# Neural-network predictions

At the ML-r2SCAN+rVV10 level, a-AlSiLaBON (16.6 at.% Al, 16.6 at.% Si, 5.1 at.% La, 4.2 at.% B, 28.8 at.% O and 28.8 at.% N) (remark: a learned potential made the glass) shows a ΔE_f of -2.15 eV/atom.
At the ML-r2SCAN level, Mn₂AsTe in Pna2₁, #33 shows an E_f of -0.39 eV/atom.
According to ML-HSE06 + spin-orbit coupling, a Si₁₋ₓGeₓ (x = 0.03125)/Ge₁₋ₓSnₓ (x = 0.0625) heterostructure (substrate: Ge(110)) (remark: this method failed a lab check) has a band offset VBM(Si₀.₉₆₈₇₅Ge₀.₀₃₁₂₅) − VBM(Ge₀.₉₃₇₅Sn₀.₀₆₂₅) of -0.70 eV.
According to ML-r2SCAN, a neutral Nb vacancy in W3Nb in Fm-3m (Nb-rich) has a defect formation energy of 4.07 eV.
According to ML-r2SCAN+rVV10, amorphous zinc tungsten germanium oxide (Zn₀.₄₈W₀.₃₁Ge₀.₂₁O₁.₈₃) (remark: a learned potential made the glass) has a ΔE_f of -1.92 eV/atom.
At the ML-r2SCAN level, Pr3RuO7 in Amm2 (at 300 K) shows an isotopically pure lattice thermal conductivity of 1.95 W/m·K.
At the ML-r2SCAN with HSE06 band edges level, a CrSi/AlN(10-10) stack (remark: this method failed a lab check) shows a barrier height Φ_Bn of 2.53 eV.
According to ML-r2SCAN, W₃Ni₄Pt₂ in C2/m, #12 has an E_f of -0.12 eV/atom.
According to ML-r2SCAN, Ac2Cu2O5 in Pbam has an effective mass of a hole (m*_h) of 1.58 m_0.
According to an ML model of the study of adsorption in HSE06+D4 (starting from r2SCAN's structures), the (312) surface of RbTlSe3 in Cmc21 has a HSE06-D4 E_ad of H of 0.24 eV.
At the ML-r2SCAN+rVV10 level, the interface between Fe(110) and SrO(110) (remark: this method failed a lab check) shows an interfacial cleavage energy of 1.71 J m⁻².
According to ML-HSE06, MnH₂CPO₆ in R-3, #148 has a high-frequency dielectric constant of 2.54.
At the ML-r2SCAN+rVV10 with HSE06 band edges level, cubic BP(100)/cubic BaTe(100) shows a band offset VBM(BP) − VBM(BaTe) of 0.78 eV.
According to ML-r2SCAN+rVV10, a-Ge-P-Nb-O (cation ratio Ge:P:Nb = 87:7:6) (remark: a learned potential made the glass) has a ΔE_f of -1.84 eV/atom.
According to ML-r2SCAN, NaRh₂Te₄ in P2/m, #10 has a bulk modulus B of 36.2 GPa.
According to an ML model of a dielectric-dependent hybrid + spin-orbit coupling, a KₓAg₁₋ₓNbO₃ (x = 0.5)/Ba₀.₅Sr₀.₅Zr₀.₂₅Ti₀.₇₅O₃ heterostructure (substrate: SrHfO₃(001)) (remark: this method failed a lab check) has a band offset CBM(Ba₀.₅Sr₀.₅Zr₀.₂₅Ti₀.₇₅O₃) − CBM(K₀.₅Ag₀.₅NbO₃) of 0.47 eV.
At the ML-r2SCAN+rVV10 level, a (33-1)-oriented MnIn₇S₈N₇ surface in Cc, #9 shows an E_vac − E_VBM of 5.44 eV.
At the ML-r2SCAN+rVV10 level, BaAgAs in P2₁3, #198 shows an estimated band gap of 0.81 eV.
According to ML-r2SCAN, CuAl2 on AlSb(001) has an interfacial energy of 0.99 J m⁻².
According to ML-r2SCAN, Ca₂Ag₁₂Ga₅ in R-3m, #166 has a plasma energy of 4.40 eV.
At the ML-r2SCAN level, a (114)-oriented Sn₄AuSi₄ surface in C2/m, #12 shows a γ_surf of 0.73 J m⁻².
At the ML-DD-RSH-CAM level, Sc on Ca's site in CaZrSi2O7 in C2 (remark: further charges may be stable) shows a (0/−) acceptor level above the valence band of 7.64 eV.
At the ML-r2SCAN+rVV10 level, a-Hf-Se-Ge (24 at.% Se and 21 at.% Ge, balance Hf) (remark: a learned potential made the glass) shows a volumetric mass density of 10.92 g/cm3.
According to ML-HSE06 + spin-orbit coupling, In0.3125Ga0.6875P/InP on GaP(001) (remark: this method failed a lab check) has a band offset VBM(In₀.₃₁₂₅Ga₀.₆₈₇₅P) − VBM(InP) of -0.25 eV.